Predictions of a model fitted to DFT for known or invented materials (not first-principles results).

Within ML-r2SCAN meta-GGA, Mg7Ta3Mn7N18 (magnesium tantalum manganese nitride) (R-3m) is found to have an elastic shear modulus of 143 GPa.
Sb(0001) deposited on CeO2(111) (fluorite structure) was studied in ML-r2SCAN+rVV10 with HSE06 band edges, where its Schottky barrier height for electrons equals 1.01 eV.
Within ML-HSE06 + SOC, the interface of SiGe (Ge fraction 0.5) with In0.0625Al0.8125Ga0.125As, strained to Si0.03Ge0.97 (001) (remark: this method failed a lab check) is found to have a valence band discontinuity ΔEv (positive if higher in Si0.5Ge0.5) of 0.67 eV.
Ge1 Se1 (P-4m2) was studied in ML-r2SCAN+rVV10, where its estimated E_gap equals 0.45 eV.
The (0001) surface of Sc4AsPt2 (P-31m) was studied in ML-r2SCAN+rVV10, where its surface energy equals 1.25 J m-2.
A neutral Se vacancy in Cu2CdSiSe4 (Pmn21) (Se-rich) was studied in ML-r2SCAN+rVV10, where its E_f equals 2.60 eV.
an Er3Si5/AlN(000-1) Schottky junction was studied in ML-r2SCAN with HSE06 band edges (remark: this method failed a lab check; 4f levels left out), where its Schottky barrier height for electrons equals 1.88 eV.
RbAuS2 (rubidium gold sulfide) (P4_2/mmc) was studied in ML-HSE06 hybrid DFT, where its high-frequency relative permittivity equals 4.97.
Within ML-r2SCAN meta-GGA, Au1 Fe1 Nb14 Pd4 Zr2 (Imm2) is found to have an estimated E_gap of 0.00 eV.
intermetallic HfMgCu2Pd12 (I4_1md) was studied in ML-r2SCAN meta-GGA, where its intrinsic resistivity at 300 K equals 17.3 μΩ cm.
amorphous Cu94H6 at 2.200 g/cm³ was studied in ML-r2SCAN+rVV10 (remark: a learned potential made the glass), where its energy of formation from the elements equals 0.20 eV/atom.
Within ML-r2SCAN meta-GGA, the (110) surface of Cu6Fe12Si5Ge (Cmmm) is found to have a surface energy of 1.84 J m-2.
Within ML-HSE06 + SOC, the interface of SiGe (Ge fraction 0.21875) with SiGe (Ge fraction 0.15625), strained to Si (001) (remark: this method failed a lab check) is found to have a conduction band discontinuity ΔEc (positive if higher in Si0.84375Ge0.15625) of -0.02 eV.
Within ML-r2SCAN meta-GGA, Tc3C2 (technetium carbide) (R-3c) is found to have an unscreened plasma frequency of 4.06 eV.
Within an ML model of a dielectric-dependent hybrid + SOC, the interface of SrHfO3 with BiLuO3, strained to PbZr0.25Hf0.75O3 (001) (remark: this method failed a lab check) is found to have a conduction band discontinuity ΔEc (positive if higher in BiLuO3) of -1.46 eV.
Within ML-HSE06 hybrid DFT, amorphous S19Sb5Si2Se74 (remark: a learned potential made the glass) is found to have an estimated band gap (tail states excluded) of 2.19 eV.
The (11-20) face of La3NiGaS7 (lanthanum nickel gallium sulfide) (P6_3) was studied in ML-r2SCAN meta-GGA, where its surface energy equals 0.76 J m-2.
The (111) face of Nd3IrO7 (neodymium iridium oxide) (Cccm) (from the bulk band edges) was studied in ML-HSE06 hybrid DFT (remark: 4f levels left out), where its ionization energy equals 5.88 eV.
the interface of KNb0.75Sb0.25O3 with KNbO3, strained to K0.5Ag0.5TaO3 (001) was studied in an ML model of a dielectric-dependent hybrid + SOC (remark: this method failed a lab check), where its conduction band discontinuity ΔEc (positive if higher in KNbO3) equals -0.09 eV.
The (001) face of intermetallic NbFeNi14 (Amm2) was studied in ML-r2SCAN meta-GGA, where its *HCOO adsorption energy ΔE from r2SCAN equals -2.18 eV.
Within ML-r2SCAN+rVV10, Y6CaO8 (yttrium calcium oxide) (Fm-3m) is found to have an estimated E_gap of 0.00 eV.
Within ML-r2SCAN meta-GGA, intermetallic Sc2NbTa (P4/mmm) is found to have an unscreened plasma frequency of 4.44 eV.
Na2Al2Se3S (C2) was studied in ML-r2SCAN+rVV10, where its electron effective mass m* equals 0.275 m₀.
Fm-3m CoSi2(110) on Fm-3m ZrO2(110) was studied in ML-r2SCAN+rVV10 (remark: this method failed a lab check), where its work of separation (WoS) equals 1.72 J m-2.